Machine-learning estimates, not calculations

Calculations on a pair made of a beryllium interstitial defect and a copper interstitial defect in low quartz (SiO2) with ML-estimated DFT-HSE06 yield a binding energy (positive if they attract) (Be_i(0) + Cu_i(+1) → Be_i–Cu_i(+1)) of 2.07 eV. Calculations on a pair made of antisite carbon on the silicon sublattice and palladium at the carbon position in 4H-SiC (#186) with ML-estimated DFT-HSE06 yield a binding energy (positive if they attract) (between neutral defects) of 2.28 eV. With surrogate DFT-HSE06, we obtain for a pair made of niobium at the tin position and a vanadium interstitial defect in rutile SnO2 (#136) a binding energy (positive if they attract) (between neutral defects) of 0.41 eV. Calculations on a pair made of carbon at the arsenic position and a cobalt interstitial defect in CuAu-I ordered InGaAs2 (#115) (an ordered alloy) with ML-predicted DFT-HSE06 yield a binding energy (positive if they attract) (C_As(-1) + Co_i(+2) → C_As–Co_i(+1)) of 0.9 eV.